Rough figures, taken from calculations and perturbed at random

AsGa, Sn_Ga–N_As pair | approximate DFT-HSE06 | binding energy (positive if they attract) (Fermi level at the conduction band's bottom): 0.58 eV